crystal & symmetry & method & free-carrier plasma frequency [eV] \\
\hline
Ba2Zn3Ga4Ge & P-4m2 & ML-r2SCAN & 4.20 \\